Throughout this document, values are a machine-learned model's estimates of what the named functional would produce, not calculations or measurements. Some random noise has been added.

For the bulk-to-interface segregation energy for substitutional Bi at the junction of RhGa and Si(001) (remark: an idealized interface), the surrogate r2SCAN value is -1.4 eV.
According to surrogate r2SCAN, the segregation energy per atom (most stable interface position minus a position inside the semiconductor) for an interface between Rh (fcc) and Si(001) containing an interstitial Ti atom (remark: an idealized interface) equals -2.41 eV.
Surrogate r2SCAN bulk-to-interface segregation energy for B on the Ge sublattice at the interface of Ge(111) with an overlayer of Ta (remark: an idealized interface): -1.0 eV.
Within surrogate r2SCAN, the interface segregation energy for a single Ag interstitial in the interfacial region of amorphous La0.6Al0.4O1.5/Ge(001) (remark: an idealized interface; a learned potential made the glass) comes to -1.7 eV.
For Al substituting for Si at the interface between YSb and SiGe(110) (remark: an idealized interface), the energy of segregation (dopant at the optimal interface site minus dopant in the semiconductor) expected from surrogate r2SCAN is -0.3 eV.
Next is one W atom in an interstitial position located at the Si(001)/Er boundary (remark: an idealized interface), where surrogate r2SCAN puts the segregation energy (final minus initial energy as the dopant leaves the semiconductor interior for the best interface site) at -2.7 eV.
The predicted minimum segregation energy (interface minus semiconductor interior, at the most favourable site) for an interface between amorphous In0.8Nb0.2O1.7 and Si(001) containing a substitutional Be atom (remark: an idealized interface; a learned potential made the glass), using surrogate r2SCAN, is -1.7 eV.
